Formula & Symmetry & Case & Method & Remark & Result \\
\hline
SSe₄V & C2/m & - & ML-r2SCAN+rVV10 & - & spin polarization of the current 10 % \\
InPt₃Sn₂Y₃ & Amm2 & - & ML-r2SCAN meta-GGA & - & mean imaginary dielectric constant ε₂ due to interband transitions at wavelengths of 800 to 2500 nm 14.9 \\
AgO₂Sc & C2/m & scandium vacancy (V_Sc), in the growth that favours it most & ML-r2SCAN with HSE06 band edges & further charges may be stable & formation energy at the VBM for charge state +1 4.60 eV \\
MnGaCrO4 & P4122 & - & ML-r2SCAN+U and HSE06 & - & vibrational frequency with the highest IR intensity 436 1/cm \\
Al₃Au₂Zr & C2/m & - & ML-r2SCAN meta-GGA & - & min. plasma freq. 2.66 eV \\
PtRhS₄ & P2/m & - & ML-r2SCAN+rVV10 & - & dip reflectivity R_dip 40.4 % \\
C₆H₅N₂NaO₆ & P2 & - & ML-r2SCAN+rVV10 shifted to the HSE06 gap & - & 589 nm refractive index 1.95 \\
HfOs6Sb & P4/mmm & - & ML-r2SCAN meta-GGA & - & C_abs/V of a small sphere in water (400–700 nm) 9.1 μm²/μm³ \\
S₃SbSc & R3m & - & ML-r2SCAN meta-GGA & - & intensity of the strongest IR band 1574 km/mol \\
TiSb3RuO11 & Pmc21 & - & ML-HSE06 hybrid DFT & - & predicted minimum direct band gap with spin-orbit coupling 1.79 eV \\
C₁₇H₁₄O₆Tc & P1̄ & - & ML-r2SCAN+rVV10 shifted to the HSE06 gap & - & ideal solar conversion efficiency of a 0.5 micron thick PV cell without phonon-assisted absorption 2.1 % \\
Cu₄Hf₂ScSi₄ & Immm & - & ML-r2SCAN meta-GGA & - & luminous transmittance T_lum for a 10 nm thin film 20.6 % \\